Estimates for ideal, clean interfaces

Crystal; Functional; Remark; Work of separation W_sep [J m⁻²]
P63/m Nb3Se4(10-10) on Fm-3m Au(110); ML-predicted r2SCAN+rVV10; -; 1.5
P-421m AgYTe2(001) on Ibam Ba2ZnBi2(010); ML-predicted r2SCAN+rVV10; -; 0.67
Ta3B2(100) grown on BaGeF6(11-20); ML-predicted r2SCAN+rVV10; this method failed a lab check: work of separation; 0.97
ZnSb(010) grown on MgB7(010); ML-predicted r2SCAN+rVV10; -; 2.33
Fd-3m ZrW2(110) on Pnma Pt3Ge2(100); ML-predicted r2SCAN+rVV10; -; 5.07
V2MoO8(010) grown on TlBiS2(10-14); ML-predicted r2SCAN+rVV10; -; 0.65
Sb2Te(0001) grown on Ti5Si3(10-11); ML-predicted r2SCAN+rVV10; -; 2.28
GaAs(110) grown on PdS2(001); ML-predicted r2SCAN+rVV10; -; 0.28
Al(111) coating on N-terminated ε-Fe2N-structured Ta2N(0001); ML-predicted r2SCAN+rVV10; this method has passed no lab check, and failed one on pairs that react; 2.11
Fm-3m InTe(110) on Fm-3m Pt(100); ML-predicted r2SCAN+rVV10; -; 2.52
Fm-3m Rb2O(100) on P-3m1 La2O3(0001); ML-predicted r2SCAN+rVV10; -; 0.27
Pt2Si(112) grown on KZnF3(110); ML-predicted r2SCAN+rVV10; this method failed a lab check: work of separation; 0.55
ZrRu(111) grown on NaCl(100); ML-predicted r2SCAN+rVV10; this method failed a lab check: work of separation; 0.76
P6/mmm ScB2(0001) on P63mc ZnO(0001)A; ML-predicted r2SCAN+rVV10; this method failed a lab check: work of separation; 5.1
Cu3Sn(001) grown on CdSiAs2(110); ML-predicted r2SCAN+rVV10; this method failed a lab check: work of separation; 1.15
Nb(110) on Y2Si2O7(111) (thortveitite structure); ML-predicted r2SCAN+rVV10; this method failed a lab check: a work of adhesion's change between two substrates; 1.46
ZrTe3(001) grown on NbP(101); ML-predicted r2SCAN+rVV10; -; 1.41
CrO2(100) grown on LaSF(101); ML-predicted r2SCAN+rVV10; this method failed a lab check: work of separation; 0.93
Nb2C(100) grown on TlAlF4(001); ML-predicted r2SCAN+rVV10; this method failed a lab check: work of separation; 1.01
Cu3Au(111) coating on rock salt-structured VC(110); ML-predicted r2SCAN+rVV10; this method has passed no lab check, and failed one on pairs that react; 3.39
Na(111) grown on W2C(010); ML-predicted r2SCAN+rVV10; -; 1.88
Fm-3m Cu(100) on Pm-3m TbHg(110); ML-predicted r2SCAN+rVV10; -; 2.67
InTe(100) grown on TiO2(101) [P42/mnm]; ML-predicted r2SCAN+rVV10; this method failed a lab check: work of separation; 0.68
TlBr(100) grown on PrOI(001); ML-predicted r2SCAN+rVV10; -; 0.2